{"formula": "junction between Si0.8125Ge0.1875 and Ge (substrate: Si0.75Ge0.25(001))", "xc": "ML-HSE06 with spin–orbit coupling", "remark": "this method failed a lab check", "VBM of Si0.8125Ge0.1875 relative to Ge [eV]": -0.84}
{"formula": "SnIn6Y12", "sg": "Im-3, No. 204", "xc": "ML-DFT (r2SCAN)", "ħω_p [eV]": 1.36}